Estimated by a model fitted to DFT

At the estimated HSE level, the complex formed by magnesium on the gallium site and a vanadium interstitial defect in hexagonal gallium mononitride shows an association energy for (Mg_{Ga}-vanadium_{i}) (q = +1) formed from Mg_{Ga} (q = -1) + vanadium_{i} (q = +2) (positive if bound) of 1.36 eV.

At the ML-predicted HSE level, La on Hf's site next to S on O's site in HfO2 (Pca21) (remark: shallow levels aren't counted) shows a transition level ε(+1/+3) measured from the VBM of 1.61 eV.

According to ML-HSE, a vacancy of Hf next to interstitial O in HfZrO4 (Pc) (an ordered alloy) (remark: shallow levels aren't counted) has a transition level ε(-2/-1) measured from the VBM of 1.83 eV.

According to ML-estimated r²SCAN, diffusion of oxygen-site carbon via oxygen vacancies in tetragonal zirconium oxide (P42/nmc, #137) (neutral) has a migration barrier of 1.48 eV.

According to ML-estimated HSE, zirconium diffusing interstitially in α-quartz silicon(IV) oxide (P3221, #154) (+4 charge state) has a migration barrier of 1.1 eV.

At the surrogate HSE level, the complex formed by magnesium on the titanium site and tungsten on the titanium site in rutile titanium(IV) oxide shows an association energy for (Mg_{Ti}-W_{Ti}) (q = -1) formed from Mg_{Ti} (q = -2) + W_{Ti} (q = +1) (positive if bound) of 0.23 eV.

At the ML-HSE level, Ti on Al's site next to interstitial Ni in α-Al2O3 (R-3c) (remark: shallow levels aren't counted) shows a transition level ε(-1/0) measured from the VBM of 6.08 eV.

According to ML-estimated r²SCAN, carbon diffusing interstitially in zincblende gallium monoarsenide (F-43m, #216) (+2 charge state) has a migration barrier of 1 eV.

According to ML-HSE, the complex formed by chlorine on the oxygen site and molybdenum on the gallium site in beta-gallia (C2/m, #12) has an association energy for n-type limit, EF = Ec (positive if bound) of 0.02 eV.

At the ML-predicted r²SCAN level, palladium diffusing interstitially in wurtzite aluminium nitride (P63mc, #186) (+2 charge state) shows a migration barrier of 1.53 eV.

According to ML-estimated HSE, the complex formed by calcium on the germanium site and sulfur on the oxygen site in rutile germanium oxide has an association energy for EF = Ev + Eg/2 (positive if bound) of 0.31 eV.

According to surrogate HSE, the complex formed by oxygen on the carbon site and a cobalt interstitial defect in 4H-carborundum (P63mc, #186) has an association energy for (O_{C}-Co_{i}) (q = +1) formed from O_{C} (q = 0) + Co_{i} (q = +1) (positive if bound) of 1.53 eV.

At the ML-predicted HSE level, the complex formed by aluminum on the zinc site and a cobalt interstitial defect in zincite (zinc monoxide) shows an association energy for (Al_{Zn}-Co_{i}) (q = +3) formed from Al_{Zn} (q = +1) + Co_{i} (q = +2) (positive if bound) of -1.22 eV.

At the ML-estimated HSE level, the complex formed by gallium on the boron site and a vanadium interstitial defect in h-boron nitride (remark: shallow levels aren't counted) shows a transition level ε(-1/0) measured down from the CBM of 1.09 eV.

At the surrogate HSE level, interstitial Cu next to interstitial H in 2H-WS2 (P63/mmc) shows an association energy for (Cu_{i}-H_{i}) (q = 0) formed from Cu_{i} (q = +1) + H_{i} (q = -1) (positive if bound) of 1.41 eV.

At the surrogate HSE level, the complex formed by sulfur on the silicon site and strontium on the silicon site in zincblende Si0.5Ge0.5 (an ordered alloy) shows an association energy for neutral defects (positive if bound) of 1.47 eV.

At the ML-predicted HSE level, the complex formed by potassium on the molybdenum site and tungsten on the molybdenum site in molybdenite (molybdenum(IV) sulfide) (P63/mmc, #194) shows an association energy for (K_{Mo}-W_{Mo}) (q = -1) formed from K_{Mo} (q = -1) + W_{Mo} (q = 0) (positive if bound) of 0.16 eV.

According to estimated HSE, the complex formed by iron on the magnesium site and hafnium on the magnesium site in rocksalt magnesium monoxide has an association energy for (Fe_{Mg}-Hf_{Mg}) (q = +2) formed from Fe_{Mg} (q = 0) + Hf_{Mg} (q = +2) (positive if bound) of 0.23 eV.